Machine-learning estimates, not calculations

estimated HSE06 gives a C–Ge defect pair (C_O–Ge_Hf) in zircon-type HfSiO₄ (remark: shallow levels aren't counted) a trap level Et − Ev (-1/-2) of 3.91 eV.